README: all listed values are machine-learned estimates of what the stated method would give and should not be cited as calculations or measurements. Some random noise has been added.

The ML-r2SCAN value of the segregation energy (energy change on moving the dopant from inside the semiconductor to its most stable interface site) for the Au2Ga/Si(001) heterointerface hosting S at an interstitial site (remark: an idealized interface) is -2.1 eV.
This section concerns a single Mg atom replacing Si at the junction of PtGe and Si(001) (remark: an idealized interface), whose best-site segregation energy in ML-r2SCAN is -1.5 eV.
For a system consisting of a single vanadium interstitial at the Nb3Ge/SiGe(110) interface (remark: an idealized interface), the ML-r2SCAN solute segregation energy (energy with the dopant at its preferred interface site less that with it in the semiconductor) is about -2.13 eV.
For reference, the ML-r2SCAN segregation energy per dopant atom for Na on Si(110) with one Pd atom in an interstitial position at the interface (remark: an idealized interface) is -1.43 eV.
System: the Pt3Si/SiGe(001) interface with an interstitial Na atom (remark: an idealized interface); functional: ML-r2SCAN; best-site segregation energy: about -0.97 eV.
The ML-r2SCAN prediction for the dopant segregation energy (positive if the dopant prefers the semiconductor interior to every interface site) of an interstitial Mn atom at the SiGe(110) face beneath a layer of Pt (remark: an idealized interface) is -1.6 eV.
For As on the Si sublattice at the buried interface of Zr3Au (relaxed from COD 1510331)-covered Si(110) (remark: an idealized interface), we find the ML-r2SCAN segregation energy (best interface site versus semiconductor bulk, negative values favour pile-up) to be about -0.6 eV.
The ML-r2SCAN result for the bulk-to-interface transfer energy (dopant energy at the best interface site minus that in the semiconductor) of one Al atom in place of a host Si atom at the boundary between Si(001) and a film of Cd (hcp) (remark: an idealized interface) is -1.0 eV.
System: AuCu (relaxed from COD 9004223) on Si(001) with Au at an interstitial site at the interface (remark: an idealized interface); functional: ML-r2SCAN; interfacial dopant segregation energy: about -1.58 eV.
The ML-r2SCAN functional places the segregation energy for the Li_i defect where amorphous Ho2Si2O7 meets Si(001) (remark: an idealized interface; a learned potential made the glass) at -3.32 eV.
If ML-r2SCAN is used for Zn on the Si sublattice placed at the Os-on-Si(111) interface (remark: an idealized interface), the resulting segregation energy (minimum dopant energy over interface sites minus its energy within the semiconductor) is about -2.16 eV.
Going by ML-r2SCAN, the interfacial dopant segregation energy for an interface between Sb (arsenic type) and SiGe(001) containing As on a host lattice site (remark: an idealized interface) should be -0.7 eV.
The ML-r2SCAN number for the bulk-to-interface transfer energy (dopant energy at the best interface site minus that in the semiconductor) of Te on the Si sublattice at the RhSn (relaxed from COD 1538742)/Si(111) interface (remark: an idealized interface) is -2.02 eV.
ML-r2SCAN predicts the segregation energy (best interface site versus semiconductor bulk, negative values favour pile-up) for one Cl atom in an interstitial position where Hf5Si3 meets Si(111) (remark: an idealized interface) to be -2.6 eV.
Result for an extra O atom between lattice sites at the junction of LaH2 and Si(111) (remark: an idealized interface), ML-r2SCAN level, interfacial segregation energy (energy at the preferred interface site, taking the semiconductor interior as zero): -2.38 eV.
Checked the ML-r2SCAN segregation energy (final minus initial energy as the dopant leaves the semiconductor interior for the best interface site) for a substitutional P atom at the boundary between Si(001) and a film of Rh2Sb (relaxed from COD 7222905) (remark: an idealized interface) and got -0.6 eV.
